Surrogate-model predictions

Calculations on Hf on Ga moving with a neighbouring V_Ga [-2] in GaP (space group F-43m) (zinc-blende) with surrogate HSE06 yield a hopping barrier for long-range diffusion of 2.26 eV.
With surrogate r2SCAN, we obtain for Ru interstitial in charge state +1 in Si2N2O (space group Cmc21) (orthorhombic) a migration enthalpy of 0.64 eV.
Calculations on vacancy-mediated La diffusion in TiC (space group Fm-3m) (rock-salt, on C's site, paired with a vacancy of C) with ML-r2SCAN yield a long-range migration barrier of 4.99 eV.
With ML-HSE06, we obtain for interstitial Hf carrying total charge +2 in zinc-blende CdTe a long-range migration barrier of 1.09 eV.
With ML-predicted r2SCAN, we obtain for Lu hopping via vacancies in SiC (space group F-43m) (3C, on Si's site, paired with a vacancy of Si, charge +1) a diffusion barrier of 6.2 eV.
Calculations on P_N–V_N pair [+3] in GaN (wurtzite) with surrogate HSE06 yield a migration enthalpy of 3.24 eV.
Calculations on vacancy-assisted As on C sites (with V_C) in TaC (space group Fm-3m) (rock-salt) with estimated r2SCAN yield a migration barrier of 4.02 eV.
With ML-predicted r2SCAN, we obtain for the Cr_Si-V_Si pair with charge 0 in Si (space group Fd-3m) (diamond-cubic) a diffusion barrier of 1.53 eV.
With ML-estimated HSE06, we obtain for migration of interstitial sulfur in C (space group Fd-3m) (diamond-cubic, charge -2) a hopping barrier for long-range diffusion of 3.85 eV.
Calculations on Zn_Ti with a neighbouring V_Ti in charge state -4 in TiO2 (space group I41/amd) (anatase) with estimated HSE06 yield an energy barrier for diffusion (excluding formation) of 2.31 eV.
Calculations on Ni migration by the interstitial mechanism in ZrO2 (space group P42/nmc) (tetragonal, charge +1) with ML-estimated r2SCAN yield a rate-limiting migration barrier of 1.81 eV.
With ML-estimated HSE06, we obtain for Mn migration by the interstitial mechanism in SnO2 (space group P42/mnm) (rutile, charge +4) a migration barrier of 1.02 eV.